Learned estimates of DFT results for real and hypothetical materials

When cubic KMgF3(110) grown on orthorhombic perovskite YScO3(001), coincidence cell 4 is calculated with ML-r2SCAN+rVV10 with HSE06 band edges, the valence band offset of KMgF3 with respect to YScO3 is -3.9 eV.
When ZnTi4O8 [P1] is calculated with ML-r2SCAN+U, the effective mass of electrons is 4 m₀.
We ran ML-r2SCAN+rVV10 with HSE06 band edges on single-layer ZrS3 on a Mg(0001) electrode (remark: this method failed a lab check) and found that its electron barrier height is 0.0 eV.
We ran ML-HSE on the (111) CsY3F10 surface [Fm-3m] (from the bulk band edges) and found that its ionization potential (IP) is 9.8 eV.
We ran ML-HSE06 + spin-orbit coupling on the CdS/In0.8125Al0.1875P heterojunction, strained to InP (001) (remark: this method failed a lab check) and found that its valence band offset of CdS with respect to In0.8125Al0.1875P is -0.9 eV.
We ran ML-r²SCAN on the (101) Li2La4Al5FeCu4 surface [I-4m2] and found that its surface formation energy is 1.1 J m⁻².
We ran ML-r2SCAN+rVV10 on CuBe2InTe4 [I-42m] and found that its effective mass of electrons is 0.4 m₀.
When C3H9F3GaSb [Pnma] is calculated with ML-r2SCAN+rVV10, the estimated bandgap is 4.9 eV.
When melt-quenched amorphous germanium-arsenic-tellurium (29 at.% Ge, 29 at.% As and 42 at.% Te) is calculated with ML-r2SCAN with HSE06's shift (remark: a learned potential made the glass; this method failed a lab check), the estimated Tauc band gap is 0.6 eV.
We ran ML-r2SCAN on a learned potential's paths on interstitial Sr diffusion in Sr6AuPd2 [P42/mnm] (path: the easiest) and found that its diffusion barrier is 0.2 eV.
When melt-quenched amorphous Si28.5Sc4.4Ta1O66.1 is calculated with ML-r²SCAN (remark: a learned potential made the glass), the formation energy per atom (ΔEf) is -3.0 eV per atom.
We ran ML-r²SCAN on the largely disordered CdPt/ZrO2 interface (remark: a learned potential made the glass) and found that its work of separation W_sep without relaxation is 1.4 J m⁻².
When MgBe3Sb8Si2Cl16 [P-3m1] is calculated with ML-HSE, the estimated bandgap is 1.6 eV.
We ran ML-r2SCAN+rVV10 with HSE06 band edges on a full-Heusler Co2MnGe(100) contact to InSe(0001) [P-6m2] (remark: this method failed a lab check) and found that its electron barrier height is 0.5 eV.
We ran ML-r²SCAN on Cd3Ga6SnTe12Au3 [P-62m] and found that its bulk modulus is 43 GPa.
When amorphous Al56Ti44 oxynitride with 33% N is calculated with ML-r2SCAN+rVV10 (remark: a learned potential made the glass), the modulus of elasticity is 165 GPa.
We ran ML-HSE on Na2YBiS4 [P2/m] and found that its estimated bandgap is 2.7 eV.
When WSb2O6 [P-1] (at 300 K) is calculated with ML-r²SCAN, the monoisotopic lattice thermal conductivity is 2.8 W m⁻¹ K⁻¹.
We ran ML-r2SCAN+rVV10 on Li6AsP [P4/mmm] and found that its bulk modulus is 41 GPa.
When a B1 ErAs(100)/orthorhombic Fe3Al2Si4(010) stack is calculated with ML-r2SCAN+rVV10 (remark: this method failed a lab check), the work of separation (WoS) is 1.9 J m⁻².
We ran ML-HSE06 + spin-orbit coupling on the In0.25Al0.75Sb/Zn0.75Cd0.25Te heterojunction, strained to MgSe0.5625Te0.4375 (001) (remark: this method failed a lab check) and found that its conduction band offset of Zn0.75Cd0.25Te with respect to In0.25Al0.75Sb is -0.1 eV.
When a hexagonal SrPd5(0001) contact to trigonal BaMg2Sb2(10-11) is calculated with ML-r2SCAN+rVV10 with HSE06 band edges (remark: this method failed a lab check), the electron barrier height is 0.6 eV.
We ran ML-RPBE on the (111) Ni5Pd2Ru3Pt10 surface [Fmm2] and found that its RPBE adsorption energy of H is -0.4 eV.
We ran ML-r²SCAN on Bi in Cu at 400 K and found that its free energy of solute segregation to grain boundaries is -1.0 eV.